Surrogate-model predictions

Calculations on Cd on Ga's site next to Sr on Ga's site in β-Ga2O3 with estimated HSE06 (remark: shallow levels aren't counted) yield a CBM-referenced depth of ε(-1/-2) of 2.64 eV.
With ML-estimated HSE06, we obtain for a nearest-neighbor pair of interstitial H and Al on the Si site in α-quartz SiO2 a binding energy for all-neutral constituents of 5.93 eV.